Estimated by a model fitted to DFT

estimated r2SCAN+rVV10 gives Al (111) bonded to rock salt-type HfN (001) (remark: this method has passed no lab check, and failed one on pairs that react) a work of separation of 2.1 J m⁻².
estimated r2SCAN+rVV10 gives I4/mmm Gd2BiO2(001) on Pm-3m CsPbBr3(100) (remark: this method failed a lab check: work of separation) a work of separation of 1.6 J m⁻².
estimated r2SCAN+rVV10 gives cubic DyH$_{2}$ (111) on orthorhombic LiC (101) (remark: this method failed a lab check: work of separation) a work of separation of 0.8 J m⁻².
estimated r2SCAN+rVV10 predicts that Pm-3m YbIn(111) on Fm-3m ZrB12(111) has a work of separation of 3.6 J m⁻².
estimated r2SCAN+rVV10 gives CsCl-type NdHg (110) on FeB-type ZrGe (001) a work of separation of 1.9 J m⁻².
estimated r2SCAN+rVV10 predicts that β-Ta$_{2}$N (10$\bar{1}$0) on orthorhombic SrCaSn (100) (remark: this method failed a lab check: work of separation) has a work of separation of 1.8 J m⁻².
estimated r2SCAN+rVV10 gives CrB-type NiB (010) on monoclinic Al$_{2}$O$_{3}$ (100) (remark: this method failed a lab check: work of separation) a work of separation of 0.8 J m⁻².
estimated r2SCAN+rVV10 predicts that α-Ga (111) on cubic PtAl (110) has a work of separation of 2.7 J m⁻².
estimated r2SCAN+rVV10 predicts that monoclinic Cu$_{2}$SiSe$_{3}$ (010) on cubic SiGe (110) has a work of separation of 1.9 J m⁻².
estimated r2SCAN+rVV10 gives monoclinic HfTe$_{3}$ (001) on tetragonal MoSi$_{2}$ (110) a work of separation of 1.2 J m⁻².
estimated r2SCAN+rVV10 predicts that Os (0001) bonded to rutile-type IrO$_{2}$ (100) (remark: this method has passed no lab check, and failed one on pairs that react) has a work of separation of 3.2 J m⁻².
estimated r2SCAN+rVV10 gives Fm-3m Pt(110) on P42/mnm MgH2(110) (remark: this method failed a lab check: work of separation) a work of separation of 2.7 J m⁻².
estimated r2SCAN+rVV10 predicts that fcc Al (111) on cubic NiMnSb (110) has a work of separation of 2.1 J m⁻².
estimated r2SCAN+rVV10 predicts that Ti(0001) on TaN-ended Ta2N(11−21) (ε-Fe2N structure) (remark: this method has passed no lab check, and failed one on pairs that react) has a work of separation of 4.5 J m⁻².
estimated r2SCAN+rVV10 predicts that cubic FeCo (110) on trigonal SnS$_{2}$ (0001) (remark: this method failed a lab check: work of separation) has a work of separation of 2.3 J m⁻².
estimated r2SCAN+rVV10 predicts that L12 ScRh$_{3}$ (100) on cubic Ca (111) has a work of separation of 3.2 J m⁻².
estimated r2SCAN+rVV10 predicts that cubic TlBr (110) on tetragonal Tb$_{2}$O$_{2}$Te (103) has a work of separation of 0.7 J m⁻².
estimated r2SCAN+rVV10 gives P63/mcm Nb5N6(0001) on R-3m Ti8C5(0001) a work of separation of 2.3 J m⁻².
estimated r2SCAN+rVV10 predicts that hexagonal Cd (0001) on tetragonal AlInP$_{2}$ (112) [zincblende (110)] (remark: this method failed a lab check: work of separation) has a work of separation of 0.7 J m⁻².
estimated r2SCAN+rVV10 predicts that Im-3m Mo(111) on P63/mmc La(0001) has a work of separation of 3.2 J m⁻².
estimated r2SCAN+rVV10 gives Pm-3m LuMg(100) on I4/mmm Ca4Bi2O(001) (remark: this method failed a lab check: work of separation) a work of separation of 1 J m⁻².
estimated r2SCAN+rVV10 predicts that tetragonal Sn (100) on hexagonal Si$_{3}$N$_{4}$ (11$\bar{2}$0) (remark: this method failed a lab check: work of separation) has a work of separation of 1.9 J m⁻².
estimated r2SCAN+rVV10 gives tetragonal TiH$_{2}$ (101) on cubic HfRu (100) a work of separation of 3.6 J m⁻².
estimated r2SCAN+rVV10 predicts that A15 Nb$_{3}$Au (100) on rhombohedral Ga$_{2}$O$_{3}$ (01$\bar{1}$2) (remark: this method failed a lab check: work of separation) has a work of separation of 3.1 J m⁻².
estimated r2SCAN+rVV10 predicts that fcc Pt (111) on tetragonal AlGaAs$_{2}$ (112) [zincblende (110)] (remark: this method failed a lab check: work of separation) has a work of separation of 2.7 J m⁻².
estimated r2SCAN+rVV10 gives Pm-3m LaSn3(100) on P63/mcm Hf5Al3N(10-10) a work of separation of 2.3 J m⁻².
estimated r2SCAN+rVV10 gives fcc Ag (100) on zinc-blende AlSb (110) (remark: this method failed a lab check: work of separation) a work of separation of 1.2 J m⁻².
estimated r2SCAN+rVV10 predicts that Ba (110) bonded to scheelite-type PbWO$_{4}$ (001) (remark: this method failed a lab check: a work of adhesion's change between two substrates) has a work of separation of 1.3 J m⁻².
estimated r2SCAN+rVV10 gives Pm-3m FeRh(110) on P21 Te2O5(100) (remark: this method failed a lab check: work of separation) a work of separation of 2.9 J m⁻².
estimated r2SCAN+rVV10 predicts that rhombohedral Ni$_{3}$C (10$\bar{1}$4) on monoclinic ZnWO$_{4}$ (111) (remark: this method failed a lab check: work of separation) has a work of separation of 1.7 J m⁻².
estimated r2SCAN+rVV10 gives monoclinic CuNbO$_{3}$ (110) on cubic BaS (100) a work of separation of 1 J m⁻².
estimated r2SCAN+rVV10 predicts that CsCl-type HoHg (111) on hexagonal Nb$_{2}$AlC (0001) has a work of separation of 3.3 J m⁻².